Values estimated by a neural network (not calculations):

Crystal; Symmetry; Functional; Result
AuPdZr4; P4/mmm, #123; ML-r2SCAN; predicted band gap with spin-orbit coupling 0.00 eV
Sc3TiSb3Ir2O18; P42nm, #102; ML-r²SCAN+rVV10 shifted to the HSE06 gap; birefringence at long wavelengths 0.195
GaInAu2Te4; I-4, #82; ML-r²SCAN+rVV10; predicted band gap with spin-orbit coupling 0.00 eV